| compound | functional | remark | result |
|---|---|---|---|
| AlSb/InSb0.0625As0.9375, coherently strained to (001)-oriented InAs | ML-HSE06+SOC | this method failed a lab check | valence band discontinuity ΔEv (positive if higher in AlSb) 0.15 eV |
| Ga0.375In0.625As/In0.4375Al0.375Ga0.1875As, coherently strained to (001)-oriented In0.375Al0.625As | ML-HSE06+SOC | this method failed a lab check | valence band discontinuity ΔEv (positive if higher in In0.625Ga0.375As) 0.27 eV |
| Ge0.1875Si0.8125/Ge0.46875Si0.53125, coherently strained to (110)-oriented Si0.93Ge0.07 | ML-HSE06+SOC | this method failed a lab check | valence band discontinuity ΔEv (positive if higher in Si0.8125Ge0.1875) -0.30 eV |
| Al0.5In0.5P/In0.1875Ga0.8125As0.75P0.25, coherently strained to (001)-oriented In0.25Al0.75As | ML-HSE06+SOC | this method failed a lab check | valence band discontinuity ΔEv (positive if higher in In0.5Al0.5P) -0.65 eV |
| GaP/Al0.9375Ga0.0625As on GaAs(110) | ML-HSE06+SOC | this method failed a lab check | valence band discontinuity ΔEv (positive if higher in GaP) 0.20 eV |
| Ga0.4375Al0.5625Sb/MgTe0.3125Se0.6875, coherently strained to (001)-oriented InAs | ML-HSE06+SOC | this method failed a lab check | valence band discontinuity ΔEv (positive if higher in Al0.5625Ga0.4375Sb) 1.73 eV |
| MgTe0.875Se0.125/InSb, coherently strained to (001)-oriented InP | ML-HSE06+SOC | this method failed a lab check | valence band discontinuity ΔEv (positive if higher in MgSe0.125Te0.875) -1.71 eV |
| In0.8125Al0.1875As0.25P0.75/AlSb0.0625As0.9375, coherently strained to (001)-oriented In0.25Ga0.75As | ML-HSE06+SOC | this method failed a lab check | valence band discontinuity ΔEv (positive if higher in In0.8125Al0.1875As0.25P0.75) 0.03 eV |
| Al0.625In0.375N/Ga0.4375Al0.5625N, coherently strained to (10−10)-oriented In0.125Al0.875N | ML-HSE06+SOC | this method failed a lab check | valence band discontinuity ΔEv (positive if higher in In0.375Al0.625N) 0.49 eV |
| Ga0.5625In0.4375As/In0.1875Al0.125Ga0.6875As, coherently strained to (001)-oriented InAs | ML-HSE06+SOC | this method failed a lab check | valence band discontinuity ΔEv (positive if higher in In0.4375Ga0.5625As) -0.03 eV |
| GaSb0.9375As0.0625/In0.25Al0.75As0.75Sb0.25, coherently strained to (001)-oriented GaSb | ML-HSE06+SOC | this method failed a lab check | valence band discontinuity ΔEv (positive if higher in GaAs0.0625Sb0.9375) 0.56 eV |
| CdTe0.6875Se0.3125/AlSb0.8125As0.1875, coherently strained to (110)-oriented InSb | ML-HSE06+SOC | this method failed a lab check | valence band discontinuity ΔEv (positive if higher in CdSe0.3125Te0.6875) -0.61 eV |
| In0.75Al0.25As/In0.0625Al0.5625Ga0.375As0.4375Sb0.5625 on InP(001) | ML-HSE06+SOC | this method failed a lab check | valence band discontinuity ΔEv (positive if higher in In0.75Al0.25As) -0.32 eV |
| Al0.625In0.375P/GaP0.0625As0.9375, coherently strained to (001)-oriented InP | ML-HSE06+SOC | this method failed a lab check | valence band discontinuity ΔEv (positive if higher in In0.375Al0.625P) -0.71 eV |
| In0.125Al0.4375Ga0.4375P0.875Sb0.125/GaAs on GaAs(001) | ML-HSE06+SOC | this method failed a lab check | valence band discontinuity ΔEv (positive if higher in In0.125Al0.4375Ga0.4375P0.875Sb0.125) -0.34 eV |
| In0.25Ga0.75As0.625Sb0.375/Ga0.3125Al0.6875Sb, coherently strained to (110)-oriented InP | ML-HSE06+SOC | this method failed a lab check | valence band discontinuity ΔEv (positive if higher in In0.25Ga0.75As0.625Sb0.375) -0.22 eV |